Q: What does ML-r2SCANh give for Mn2TeO6 [Pbcn]?
A: The volume is 11 Å³/atom.

Task: estimate the ML-r²SCAN result for cobaltous sulfide [#14].
Answer: volume 15 Å³/atom

Q: What does ML-r²SCAN give for La2HfN3 [C2/c]?
A: The volume is 17 Å³/atom.

Task: estimate the ML-r2SCAN+U+rVV10 result for the cesium copper nickel fluoride Cs2Cu3NiF10 [#12].
Answer: volume 15 Å³/atom

Task: estimate the ML-r²SCAN result for Sr2HBr2F [P4/nmm].
Answer: volume 23 Å³/atom

Q: What does ML-HSE06+D3 give for O7SbSc3 [#63]?
A: The volume is 11 Å³/atom.

Task: estimate the ML-r²SCAN result for the neodymium gadolinium thallium bromide NdGdTl4Br10 [#166].
Answer: volume 37 Å³/atom

Q: What does ML-HSE06 give for the strontium scandium molybdenum oxide Sr8Sc7MoO24 [#2]?
A: The volume is 13 Å³/atom.

Task: estimate the ML-r²SCAN result for the silver beryllium aluminum sulfide AgBe2AlS4 [#31].
Answer: volume 17 Å³/atom

Q: What does ML-r2SCAN+rVV10 give for CdCl3H [#26]?
A: The volume is 22 Å³/atom.

Q: What does ML-r²SCAN give for intermetallic Mg3Ag2Zn5 [#2]?
A: The volume is 17 Å³/atom.

Q: What does ML-r2SCAN+U+rVV10 give for Cr7F33MnO14Pa7 [#2]?
A: The volume is 13 Å³/atom.